Surrogate-model predictions

Within ML-HSE, Ga on Si's site next to Ta on C's site in 4H-SiC (P63mc) (remark: shallow levels aren't counted) is found to have a double donor level (2+/+) above E<sub>v</sub> of 0.02 eV.

The Li-O pair (LiAl–OAl) in alpha-Al<sub>2</sub>O<sub>3</sub> was studied in surrogate HSE (remark: shallow levels aren't counted), where its donor level (+/0) above E<sub>v</sub> equals 1.46 eV.

The B-Si pair (BHf–SiHf) in baddeleyite-type HfO<sub>2</sub> was studied in surrogate HSE (remark: shallow levels aren't counted), where its transition level (−/3−) above E<sub>v</sub> equals 5.04 eV.

Within surrogate HSE, the F-Li pair (FN–LiB) in hexagonal BN (remark: shallow levels aren't counted) is found to have an acceptor ionization energy (0/−) of 3.56 eV.